Formula  Space group  Functional  Result
hexagonal In₂CuMg₆  #189  ML-r²SCAN  elastic stiffness C44 27 GPa
monoclinic Nb₆SiC₃  #11  ML-r²SCAN  −ε′/ε″ (633 nm) 0.0
tetragonal Mn₂Mg₃SrO₈  #99  ML-r2SCAN+U  vl 7.9 km s⁻¹
cubic AlTiV₆  #200  ML-r²SCAN  reflectivity at 650 nm 61 %